# ML estimates for possibly hypothetical materials

ML-HSE06 run on amorphous Ga42As6Se52 (remark: a learned potential made the glass) finished: estimated gap without tail states = 2.50 eV
ML-HSE06 run on (0 0 1) Ge1 O1 Sr3 surface (space group I4/mcm), from the bulk band edges finished: ionization potential = 2.39 eV
ML-HSE06 run on Li4 Mg12 O21 Sc3 (space group R-3m) finished: estimated band gap = 0.08 eV
ML-r2SCAN with HSE06 band edges run on Ag1 C2 O2 (space group C2/m), F_O, at the chemical potential limit most favorable to the defect (remark: further charges may be stable) finished: formation energy with Fermi level in mid gap = 2.00 eV
ML-r2SCAN run on (1 0 0) Be3 Mg1 O4 surface (space group P-43m), from the bulk band edges finished: ionization potential = 6.38 eV
ML-r2SCAN+rVV10 with HSE06 band edges run on InGaSb2 (112) [zincblende (110)]/tetragonal HfO2 (100) finished: valence offset (film less substrate) = 3.95 eV
ML-r2SCAN run on (0 0 1) Al3 Fe1 Li4 O8 surface (space group P1) finished: surface energy = 1.38 J/m²
ML-PBEsol run on YRhGa3 (space group I4mm), (110) surface finished: work function = 4.11 eV
ML-r2SCAN run on melt-quenched amorphous Si–Ti–La–O–N (29.8 at.% Si, 3.1 at.% Ti, 1.4 at.% La, 61.8 at.% O and 3.9 at.% N) (remark: a learned potential made the glass) finished: estimated gap with tail states = 2.83 eV
ML-r2SCAN run on Ta2C/Ga2AsSb (001) finished: interface energy = 1.30 J/m²
ML-HSE06 run on CsBaRa4CoIrO12 (space group R-3) finished: estimated band gap = 1.54 eV
ML-r2SCAN+rVV10 run on Al12 N16 P1 Y1 Zn2 (space group P-4m2) finished: shear modulus = 113 GPa
ML-r2SCAN run on LaSc2Al2 (space group I4/mmm), (112) surface finished: surface energy = 1.21 J/m²
ML-r2SCAN+rVV10 run on melt-quenched amorphous SnTeS (atomic ratio Sn:Te:S = 38:29:33) (remark: a learned potential made the glass) finished: Young's modulus = 24.9 GPa
ML-r2SCAN+rVV10 run on CsK2InCl4 (space group P2/m) finished: bulk modulus = 18.8 GPa
ML-r2SCAN+rVV10 run on P63/mmc Mg(0001) on Cmc21 Zn2PN3(100) (remark: this method failed a lab check) finished: work of separation = 1.32 J/m²
ML-r2SCAN+U and HSE06 run on Cd4MnRuO8 (space group Cmmm) finished: electronic permittivity = 5.68
ML-r2SCAN+rVV10 with HSE06 band edges run on cubic C (111)/AgInTe2 (001) finished: valence offset (film less substrate) = -1.30 eV
ML-r2SCAN and HSE06 run on O7 Sb2 Si2 (space group P-1) finished: static dielectric constant = 8.9
ML-r2SCAN run on PrTaPoO7 (space group P2/c), (001) surface (remark: 4f levels left out) finished: ionization potential = 7.13 eV
ML-r2SCAN+rVV10 run on Rb3Tl3PbCl8 (space group R-3m) finished: mean electron effective mass = 0.69 electron masses
ML-r2SCAN run on melt-quenched amorphous Al–Ba–Zr–O (25.6 at.% Al, 11.2 at.% Ba, 4.5 at.% Zr and 58.7 at.% O) (remark: a learned potential made the glass) finished: static dielectric constant = 11.3
ML-r2SCAN+rVV10 run on (0001) Bi2 Cl3 I6 K3 surface (space group P-3m1) finished: ionization potential = 6.63 eV
ML-r2SCAN run on Ca2 O6 Rh1 Sr1 (space group P21/c) finished: electronic permittivity = 7.39